Rough figures, taken from calculations and perturbed at random

Q: What does approximate DFT-HSE06 give for a Li dopant on a Ga site paired with a S dopant on a N site (Li(Ga)–S(N)) in hexagonal gallium nitride?
A: The pair binding energy (> 0 is attractive) for (Li(Ga)-S(N))⁻ formed from Li(Ga)²⁻ + S(N)⁺ is 1.63 eV.